Estimates, from a fitted model

Table. ML-estimated thermal conductivity [W/(m K)].
Sb4PdSe8: 1.1
Nd₄Ni₅H₆O₁₄: 3.2
Ti₄NiO₉: 2.8
Sr4GeS6: 1.1
Li₂CuB₄F₁₆: 2.4
hexagonal LaNi₀.₂₈Cd₁.₇₂ [P6/mmm]: 7.9
BaNbS₃: 2.2
beryllium arsenide: 16
KCr₂CoAs₄O₁₅: 2.7
ReNiSeO₆: 2.7
YbCd2Sn2: 19
CsFeSiO₄: 2.9
Yb₂Er₂Lu₂Ge₆O₂₁: 3.6
GeSbScTe₄: 0.8
Yb3MoCl15: 1.0
Ca2Zn2Sb2O: 1.7
orthorhombic ZnP [Pbca]: 3.2
HfRhSb: 10
Zn₁.₄Sn₀.₆N₂: 23
NaAgTe: 0.61
cubic Na₀.₉Rb₀.₁BiTe₂ [Fm3̄m]: 0.55
Zr₁.₁₂P₀.₉Ir₀.₇₃₅Ru₀.₂₄₅: 5.2
ScSeF: 4.8
K₀.₈₇₁₂Rb₀.₀₀₈₈Ag₀.₁InTe₂: 0.54